Task: estimate the ML-r²SCAN+rVV10 with HSE06 band edges result for a P6$_{3}$/mmc NiAs(10$\bar{1}$0)/P4$_{2}$/nmc HfO$_{2}$(001) stack (remark: this method failed a lab check).
Answer: Schottky barrier Φ$_{n}$ 2.17 eV

Task: estimate the ML-r²SCAN+rVV10 with HSE06 band edges result for a Fm$\bar{3}$m HfN(100)/P$\bar{4}$m2 CdZnTe$_{2}$(001) [zincblende (100)] stack (remark: this method failed a lab check).
Answer: Schottky barrier Φ$_{n}$ 0.23 eV

Task: estimate the ML-r²SCAN+rVV10 with HSE06 band edges result for Pm-3m TbZn(110) on Fm-3m CeO2(111) (remark: this method failed a lab check; 4f levels left out).
Answer: Schottky barrier Φ$_{n}$ 0.70 eV

Task: estimate the ML-r²SCAN+rVV10 with HSE06 band edges result for an I$\bar{4}$3m Pd$_{16}$S$_{7}$(110)/Fm$\bar{3}$m SrPo(100) stack (remark: this method failed a lab check).
Answer: Schottky barrier Φ$_{n}$ 1.10 eV